Ba₆Ir₂Au in P3̄1m was studied in ML-DFT-r2SCAN, where its shear modulus μ equals 7.3 GPa. Within ML-DFT-r2SCAN, Zr₅InCo₆ in C2/m is found to have a shear modulus μ of 65 GPa. Within ML-DFT-r2SCAN, Mn₂ReZn in P4/mmm is found to have a shear modulus μ of 75 GPa. NiIr₃P₈ in P2/m was studied in ML-DFT-r2SCAN, where its shear modulus μ equals 129 GPa. Within ML-DFT-r2SCAN, Zr₂NbMo₄VS₃ in P4/mmm is found to have a shear modulus μ of 75 GPa. Zn₂Fe₃RuSi₄ in P1 was studied in ML-DFT-r2SCAN, where its shear modulus μ equals 89 GPa. Ca₈V₃AgO₁₈ in Cmmm was studied in ML-DFT-r2SCAN, where its shear modulus μ equals 40.9 GPa. Y₈SiPSe₆ in C2/c was studied in ML-r2SCAN+rVV10, where its shear modulus μ equals 51 GPa. Zn13Ag3Pd5Pt2 in P-6m2 was studied in ML-DFT-r2SCAN, where its shear modulus μ equals 35.1 GPa. La₂Pt₅Ga₄ in Fmmm was studied in ML-DFT-r2SCAN, where its shear modulus μ equals 50 GPa. Ir₂Si in Pnma was studied in ML-DFT-r2SCAN, where its shear modulus μ equals 117 GPa. TlAlF6 in R-3 was studied in ML-r2SCAN+rVV10, where its shear modulus μ equals 34.5 GPa. Within ML-r2SCAN+rVV10, TlTbSe₂ in R3̄m is found to have a shear modulus μ of 27.1 GPa. Zn2V2Au5In in P4mm was studied in ML-DFT-PBEsol, where its shear modulus μ equals 32.6 GPa. Within ML-r2SCAN+U, Ag₂MnTeO₆ in P2/c is found to have a shear modulus μ of 29.8 GPa. Within ML-DFT-r2SCAN, Hf₃NiRh₂Ga₃ in P1 is found to have a shear modulus μ of 69 GPa. Zr3Ir5Be in I4/mcm was studied in ML-DFT-r2SCAN, where its shear modulus μ equals 88 GPa. V₆AlAg in Pm3̄ was studied in ML-DFT-r2SCAN, where its shear modulus μ equals 66 GPa. RbYMo₂O₈ in P3̄m1 was studied in ML-DFT-r2SCAN, where its shear modulus μ equals 14.4 GPa. Ca2Rh2Se in Fdd2 was studied in ML-DFT-r2SCAN, where its shear modulus μ equals 28.0 GPa. CaAu₃ZnAl in P2/m was studied in ML-DFT-r2SCAN, where its shear modulus μ equals 29.1 GPa. SrMgS₂ in P2₁ was studied in ML-r2SCAN+rVV10, where its shear modulus μ equals 22.9 GPa. Within ML-DFT-r2SCAN, HgPd₄Te₃ in Imm2 is found to have a shear modulus μ of 21.3 GPa. Within ML-DFT-r2SCAN, Sr₃Pt₂Sn₇ in Cmmm is found to have a shear modulus μ of 23.4 GPa.